Machine-learning estimates, not calculations

Within ML-HSE06, the Se_O–V_O complex carrying total charge 0 in MgO (rock-salt) is found to have a diffusion barrier of 4.96 eV.
Within surrogate r2SCAN, Mg on the Zr site paired with a Zr vacancy carrying total charge -6 in ZrO2 (P42/nmc) (tetragonal) is found to have a diffusion barrier of 2.6 eV.
Within surrogate HSE06, Lu(Si) diffusing via V(Si) in charge state -1 in SiC (3C) is found to have a migration enthalpy of 5.18 eV.
Within ML-estimated r2SCAN, vacancy-assisted Te on O sites (with V_O) carrying total charge 0 in bixbyite Y2O3 is found to have a migration barrier of 3.13 eV.
Interstitial Lu, q = +1 in Si (Fd-3m) (diamond-cubic) was studied in surrogate HSE06, where its migration barrier equals 1.76 eV.
Within ML-predicted HSE06, the F interstitial with charge +1 in α-quartz SiO2 is found to have a migration barrier of 1.6 eV.
Interstitial I diffusion in LiTaO3 (R3c) (rhombohedral, charge -1) was studied in ML-r2SCAN, where its migration energy equals 1.21 eV.
The F_Ni-V_Ni pair in orthorhombic NiSi was studied in ML-estimated r2SCAN, where its kinetic barrier to long-range diffusion equals 1.97 eV.
Interstitial Se in charge state +2 in HfO2 (P21/c) (monoclinic) was studied in estimated HSE06, where its energy barrier for diffusion (excluding formation) equals 2.65 eV.
Within ML-r2SCAN, Si_Ta + V_Ta complex in rock-salt TaC is found to have a migration barrier of 4.79 eV.
Mg migration by the interstitial mechanism in AlN (P63mc) (wurtzite, charge 0) was studied in ML-estimated r2SCAN, where its hopping barrier for long-range diffusion equals 1.1 eV.
Within ML-predicted r2SCAN, interstitial C atoms, q = -2 in GeO2 (α-quartz) is found to have an energy barrier for diffusion (excluding formation) of 1.89 eV.
Within ML-predicted r2SCAN, Cl hopping via vacancies in CaF2 (Fm-3m) (fluorite-type, on F's site, paired with a vacancy of F, charge -1) is found to have an activation energy for migration of 3.12 eV.
Interstitial Co diffusion in InGaZnO4 (P2/m) (ordered crystalline, charge 0) was studied in ML-HSE06, where its hopping barrier for long-range diffusion equals 0.27 eV.
Migration of interstitial cadmium in Ge (Fd-3m) (diamond-cubic, charge +2) was studied in ML-r2SCAN, where its migration barrier equals 0.35 eV.
Pt interstitial, q = 0 in bulk 2H-WSe2 was studied in ML-estimated HSE06, where its migration barrier equals 1.25 eV.